amorphous tantalum-astatine-titanium-silicon (43 at.% Ta, 34 at.% At, 17 at.% Ti and 6 at.% Si, 1.727 g/cc) | ML-r²SCAN (remark: a learned potential made the glass) | static relative permittivity εr: 16.4
barium chloride fluoride (space group P4/nmm) | ML-r²SCAN | ε∞: 2.82
Pm-3m VRh3 (100)/Pca21 ZrO2 (110) interface, lattice match 2 | ML-r2SCAN+rVV10 (remark: this method failed a lab check) | W_sep: 2.52 J/m²
zirconium-palladium metallic glass (55 at.% Zr and 45 at.% Pd) | ML-r²SCAN (remark: a learned potential made the glass) | density (d): 8.40 g cm⁻³
Ba8Cd2Rh4S4O13F6 (space group I4/mmm) | ML-r2SCAN+rVV10 | predicted band gap Eg: 0.00 eV
Ni5Zn (space group Cmmm) | ML-GGA-PBEsol | resistivity ρ at 300 K: 4.51 μΩ-cm
Ba2ZnIn7 (space group P4mm) | ML-r2SCAN+rVV10 | K0: 44.0 GPa
monolayer BiOCl on Au(110) | ML-r2SCAN+rVV10 with HSE06 band edges (remark: this method failed a lab check) | φBn: -0.09 eV
FeCoSO3F2 (space group R3m), absolute temperature 300 K | ML-r2SCAN+U | kL (no isotope scattering): 3.4 W/m·K
P-421m BaS3 (001)/P63mc CdSe (10-10) stack | ML-r2SCAN+rVV10 with HSE06 band edges | valence band offset (film relative to the substrate): -0.40 eV
Sr2TiTaO6 (space group P4/mmm) | ML-HSE | predicted band gap Eg: 0.00 eV
AgIn3As2Se2(001) surface (space group P-4m2) | ML-r²SCAN | VBM depth below vacuum: 5.73 eV